Surrogate-model predictions

We ran ML-estimated r2SCAN+rVV10 on Fm-3m NaCl(100) on I-42d CdSnP2(100) and found that its ideal work of separation is 0.2 J/m^2.

When Fm-3m PtIn2(110) on Cmcm HfGe2(001) is calculated with ML-estimated r2SCAN+rVV10, the ideal work of separation is 1.8 J/m^2.

We ran ML-estimated r2SCAN+rVV10 on Hf(0001) on top of Sr₂TiO₄(001) (remark: this method failed a lab check: a work of adhesion's change between two substrates) and found that its ideal work of separation is 1.7 J/m^2.

We ran ML-estimated r2SCAN+rVV10 on Pm-3m YbIn(111) on Fm-3m Mg2Sn(111) (remark: this method failed a lab check: work of separation) and found that its ideal work of separation is 1.3 J/m^2.

When Pm-3m NbO(100) on Pm-3m VTc(110) is calculated with ML-estimated r2SCAN+rVV10, the ideal work of separation is 4.7 J/m^2.

We ran ML-estimated r2SCAN+rVV10 on cubic CsPbBr₃(110) covered by cubic TiTc(100) (remark: this method failed a lab check: work of separation) and found that its ideal work of separation is 1.2 J/m^2.

We ran ML-estimated r2SCAN+rVV10 on Pm-3m YZn(111) on P-3m1 PtSe2(0001) and found that its ideal work of separation is 2.4 J/m^2.

When cubic BaZrO₃(100) covered by cubic ErAs(100) is calculated with ML-estimated r2SCAN+rVV10 (remark: this method failed a lab check: work of separation), the ideal work of separation is 1.6 J/m^2.

When cubic ZnCr₂O₄(110) covered by cubic Ag(110) is calculated with ML-estimated r2SCAN+rVV10 (remark: this method failed a lab check: work of separation), the ideal work of separation is 1.3 J/m^2.

We ran ML-estimated r2SCAN+rVV10 on tetragonal SrWO₄(101) covered by rhombohedral Al₂O₃(011̄2) and found that its ideal work of separation is 0.8 J/m^2.

We ran ML-estimated r2SCAN+rVV10 on R-3m LiPb(01-12) on P212121 ZnO2H2(001) (remark: this method failed a lab check: work of separation) and found that its ideal work of separation is 1.1 J/m^2.

When monoclinic As₂Te₃(201) covered by tetragonal Sn(101) is calculated with ML-estimated r2SCAN+rVV10 (remark: this method failed a lab check: work of separation), the ideal work of separation is 0.4 J/m^2.

We ran ML-estimated r2SCAN+rVV10 on orthorhombic ZrO₂(100) covered by monoclinic Ta₂Te₃(201̄) (remark: this method failed a lab check: work of separation) and found that its ideal work of separation is 0.3 J/m^2.

We ran ML-estimated r2SCAN+rVV10 on cubic Cu₃Au(110) covered by cubic TiIr₃(110) and found that its ideal work of separation is 5 J/m^2.

When Pm-3m LaPb3(100) on Fm-3m NdSb(100) is calculated with ML-estimated r2SCAN+rVV10, the ideal work of separation is 1 J/m^2.

We ran ML-estimated r2SCAN+rVV10 on cubic ZnFe₂O₄(100) covered by cubic PrHg(100) (remark: this method failed a lab check: work of separation) and found that its ideal work of separation is 3.9 J/m^2.

When hexagonal SrPd₅(0001) covered by cubic ScPd₃(100) is calculated with ML-estimated r2SCAN+rVV10, the ideal work of separation is 4.1 J/m^2.

When tetragonal LaCuOS(001) covered by cubic NdMg₂(100) is calculated with ML-estimated r2SCAN+rVV10 (remark: this method failed a lab check: work of separation), the ideal work of separation is 2.1 J/m^2.

When rhombohedral RbHoSe₂(101̄1) covered by orthorhombic AlGaN₂(110) [wurtzite (10-10)] is calculated with ML-estimated r2SCAN+rVV10, the ideal work of separation is 0.7 J/m^2.

When La(001) on top of NbC(001) is calculated with ML-estimated r2SCAN+rVV10 (remark: this method has passed no lab check, and failed one on pairs that react), the ideal work of separation is 2.2 J/m^2.

We ran ML-estimated r2SCAN+rVV10 on P21 Te2O5(001) on Pm-3m K3AuO(110) and found that its ideal work of separation is 0.9 J/m^2.

When orthorhombic ZrSi₂(001) covered by tetragonal NbGa₃(101) is calculated with ML-estimated r2SCAN+rVV10, the ideal work of separation is 2.9 J/m^2.

We ran ML-estimated r2SCAN+rVV10 on hexagonal Os(101̄1) covered by hexagonal Ru(101̄0) and found that its ideal work of separation is 6.2 J/m^2.

When cubic TmIn₃(110) covered by tetragonal RuO₂(100) is calculated with ML-estimated r2SCAN+rVV10, the ideal work of separation is 3.2 J/m^2.